These calculated values have been blurred a little, so none is exact.

For the partitioning energy (bulk Si0.5Ge0.5 minus bulk Si) for H as an interstitial at the interface of Si0.5Ge0.5 on Si(110) (1.19×10¹⁴ per cm²) (remark: the alloy is an ordered stand-in), the approximate r2SCAN meta-GGA value is about 0.01 eV.
Q: What is the approximate r2SCAN meta-GGA energy of transfer from bulk Si0.25Ge0.75 to bulk germanium for Zn in place of Ge or Si at the interface of Ge on Si0.25Ge0.75(001) (1.59×10¹⁴ per cm²) (remark: the alloy is an ordered stand-in)? A: about -0.14 eV.
If approximate HSE06 hybrid DFT is used for O_As at the In0.25Ga0.75As/GaAs(001) interface (1.56 x 10^14 cm^-2), the resulting site-energy difference ΔE (In0.25Ga0.75As interior − GaAs interior) is -0.39 eV.
If approximate HSE06 hybrid DFT is used for an interfacial Si impurity occupying the Al, Ga or In site in the In0.5Al0.5P-on-In0.5Ga0.5P(001) heterostructure (1.55 x 10^14 cm^-2), the resulting site-energy difference ΔE (In0.5Al0.5P interior − In0.5Ga0.5P interior) is about 0.17 eV.
Q: What is the approximate HSE06 hybrid DFT E(impurity in Ge) − E(impurity in Si) for Be_Ge or Be_Si at the Ge/Si(110) interface (1.59 x 10^14 cm^-2)? A: about -1.43 eV.
We report the approximate HSE06 hybrid DFT energy of transfer from bulk Si0.75Ge0.25 to bulk silicon for Li as an interstitial at the interface of Si on Si0.75Ge0.25(001) (1.66×10¹⁴ per cm²) (remark: the alloy is an ordered stand-in) as about 0.0 eV.
The approximate r2SCAN meta-GGA prediction for the partitioning energy (bulk Si0.75Ge0.25 minus bulk Si) of boron occupying Ge or Si lattice sites at the interface of Si0.75Ge0.25 on (001)-oriented silicon (1.69 x 10^14 cm^-2) (remark: the alloy is an ordered stand-in) is -0.26 eV.
Evaluating the partitioning energy (bulk Si0.75Ge0.25 minus bulk Si) for selenium occupying Ge or Si lattice sites at the interface of Si0.75Ge0.25 on (110)-oriented silicon (1.19 x 10^14 cm^-2) (remark: the alloy is an ordered stand-in) with approximate r2SCAN meta-GGA gives about -0.2 eV.
Checked the approximate HSE06 hybrid DFT E(impurity in Ge) − E(impurity in Si) for interstitial O at the Ge/Si(111) interface (1.95 x 10^14 cm^-2) and got about 1.3 eV.
Method: approximate r2SCAN meta-GGA; property: E(impurity in Ge) − E(impurity in Si); structure: Tl_Ge or Tl_Si at the Ge/Si(001) interface (1.69 x 10^14 cm^-2); value: -0.59 eV.
When F_i at the GaP/Si(001) heterointerface (1.69 x 10^14 cm^-2) is treated with approximate HSE06 hybrid DFT, the partitioning energy (bulk GaP minus bulk Si) is about 0.25 eV.
For a system consisting of Zn substituting for Ge or Si at the Si/Si0.75Ge0.25(001) interface (1.66 x 10^14 cm^-2) (remark: the alloy is an ordered stand-in), the approximate r2SCAN meta-GGA energy of transfer from bulk Si0.75Ge0.25 to bulk silicon is about 0.2 eV.
For the B-on-Al or B-on-Ga substitutional defect at the interface of AlN on (0001) GaN (2.85 x 10^14 cm^-2), approximate HSE06 hybrid DFT gives the site-energy difference ΔE (AlN interior − GaN interior) as about 0.0 eV.
